# ML estimates (not simulated directly)

formula  symmetry  method  predicted V(dE_g/dV) [eV]
SrLiBiS3  P21/m  ML-r2SCAN+rVV10  -0.92
orthorhombic Ba₂O₄Zr  No. 62  ML-r2SCAN  -2.37
Sr2PN3  Cmce  ML-r2SCAN  -2.00
orthorhombic Ca₃NiO₆Zn  No. 20  ML-r2SCAN+U  -0.42
monoclinic I₃SeTa  No. 15  ML-r2SCAN+rVV10  1.00
Mn2In4PdPbO12  R-3  ML-r2SCAN+U  -0.35
trigonal H₁₂Ir₂Sr₃  No. 164  ML-r2SCAN  -0.37
monoclinic Ca₂Lu₃O₅S₅  No. 4  ML-r2SCAN  1.20
Si6H12O4Se  P21  ML-r2SCAN+rVV10  1.21
monoclinic AuP₂  No. 14  ML-r2SCAN  0.26
C12H10N4O2  P21/c  ML-r2SCAN+rVV10  0.93
cubic Cl₆MnNa₂  No. 225  ML-r2SCAN+U  1.10
triclinic InKMg₅O₇  No. 2  ML-r2SCAN  -6.61
monoclinic Ba₂LuO₅  No. 3  ML-r2SCAN  1.14
Zn7Be8IrS16  Pa-3  ML-r2SCAN+rVV10  0.89
monoclinic Ca₄SeTe₃  No. 13  ML-r2SCAN  2.79
monoclinic CCa₂O₃  No. 11  ML-r2SCAN  1.89
cubic Ba₃C₃Zr  No. 198  ML-r2SCAN+rVV10  0.06
triclinic AgO₅PTe  No. 2  ML-r2SCAN  0.08
orthorhombic O₄STi  No. 19  ML-r2SCAN+U  -0.35
monoclinic C₉H₃Co₂FN₆  No. 15  ML-r2SCAN+rVV10  0.35
tetragonal AgAl₂NaSe₄  No. 82  ML-r2SCAN+rVV10  -3.60
monoclinic BiC₆Ga₃O₂₇Sc₆  No. 4  ML-r2SCAN  -4.41
rhombohedral C₆H₉SbO₆  No. 161  ML-r2SCAN+rVV10  1.18
Pt3GeS4  C2  ML-r2SCAN  -0.74
triclinic InLa₃NaO₆  No. 2  ML-r2SCAN  -0.79
monoclinic C₁₀H₅Ag₂N₃S₄  No. 9  ML-r2SCAN+rVV10  1.07
rhombohedral In₂O₆SnTi  No. 148  ML-r2SCAN+U  3.40
orthorhombic F₂KOP  No. 62  ML-r2SCAN  0.04
NaLi2In3Se3S3  I212121  ML-r2SCAN  -1.36
orthorhombic Al₂O₅Zr  No. 62  ML-r2SCAN  -1.35
hexagonal lanthanum fluoride  No. 185  ML-r2SCAN  -4.71